Estimates for ideal, clean interfaces

{"compound": "Pd2Ge(10-10)/MgAu(110) interface", "method": "ML-predicted r2SCAN+rVV10", "work of separation [J/m²]": 2.28}